GdTaGe2O8 (space group No. 119) by ML-DFT-HSE06 → high-frequency dielectric constant ε∞ 3.9
YPd2Si (space group Pnma), Pd and Si on each other's sites, charge: 0 by ML-DFT-r2SCAN → formation energy of a close antisite pair 1.7 eV
Al0.6875Ga0.3125As/In0.25Al0.75As on InP(001) by ML-HSE06 with spin–orbit coupling (remark: this method failed a lab check) → barrier height for electrons going from Al0.6875Ga0.3125As to In0.25Al0.75As 0.1 eV
AgCd2GaS4 (space group I-42m), Mg on Ga's site by ML-r2SCAN with HSE06 band edges (remark: further charges may be stable) → (0/-1) level relative to the valence band maximum 0.3 eV
PbCO3 (space group No. 155), Al substituting for Pb by ML-r2SCAN with HSE06 band edges (remark: further charges may be stable) → (0/-1) level relative to the valence band maximum 3.8 eV
CsSmC8 (space group No. 194) by ML-DFT-r2SCAN → formation energy per atom -0.1 eV/atom
CHLiO2 (space group No. 15) by ML-r2SCAN+rVV10 → effective mass of electrons 4 m_0
RaIrPtIn2 (space group No. 129) by ML-DFT-r2SCAN → estimated VBM–CBM gap 0.0 eV
K2Ba2Gd2Y2W5O24 (space group No. 143), (10-10)-oriented surface by ML-DFT-r2SCAN → surface energy γ 0.9 J m-2
AlSb0.375As0.625/Al0.375Ga0.625As0.625Sb0.375 interface, (001) orientation, at the in-plane lattice constant of InP by ML-HSE06 with spin–orbit coupling (remark: this method failed a lab check) → barrier height for electrons going from AlAs0.625Sb0.375 to Al0.375Ga0.625As0.625Sb0.375 -0.1 eV
RhPd2Ga7 (space group No. 128), (100)-oriented surface by ML-DFT-r2SCAN → surface energy γ 1.0 J m-2
MgSe0.6875S0.3125/In0.0625Al0.625Ga0.3125As0.875Sb0.125 interface, (110) orientation, at the in-plane lattice constant of In0.9375Ga0.0625P by ML-HSE06 with spin–orbit coupling (remark: this method failed a lab check) → barrier height for holes going from MgS0.3125Se0.6875 to In0.0625Al0.625Ga0.3125As0.875Sb0.125 -2.0 eV
V solute in Ni at 500 K by ML-DFT-r2SCAN → grain boundary segregation free energy -0.2 eV
amorphous Ge6Si6Se12S76 (at.%) by an ML model of a learned potential → density ρ 2.2 g/cm^3
Y2Zr4CoGe7Rh4 (space group No. 25), (010)-oriented surface by ML-DFT-r2SCAN → vacuum work function 3.8 eV
Dy5Al4 (space group No. 12) by ML-DFT-r2SCAN → ωp 2.2 eV
orthorhombic SmTiO3, (010)-oriented surface, from the bulk band edges by ML-r2SCAN+U (remark: 4f levels left out) → ionization potential 2.6 eV
AgZn2WO6 (space group No. 1) by ML-DFT-r2SCAN → bulk modulus 123 GPa
amorphous Si25As24Te51 by ML-r2SCAN+rVV10 (remark: a learned potential made the glass) → formation energy E_f 0.1 eV/atom
Na3VSe4 (space group No. 215), Na self-interstitial by ML-r2SCAN with HSE06 band edges (remark: further charges may be stable) → (+1/0) level relative to the valence band maximum 1.8 eV
Ni(001) coating on Nb-terminated Nb2AlC(0001) by ML-r2SCAN+rVV10 (remark: this method failed a lab check) → interfacial work of separation 5.6 J m-2
CuInHfTe2S (space group No. 63), vacant Te site by ML-r2SCAN with HSE06 band edges (remark: further charges may be stable) → (0/-1) level relative to the valence band maximum 0.4 eV
La6In5Zn (space group No. 65) by ML-DFT-r2SCAN → formation energy per atom -0.6 eV/atom
β-Al0.25In0.5Ga1.25O3/β-Al0.75In0.5Ga0.75O3 on β-Ga2O3(010) by an ML model of a dielectric-dependent hybrid with spin–orbit coupling (remark: this method failed a lab check) → barrier height for holes going from β-Al0.25In0.5Ga1.25O3 to β-Al0.75In0.5Ga0.75O3 0.1 eV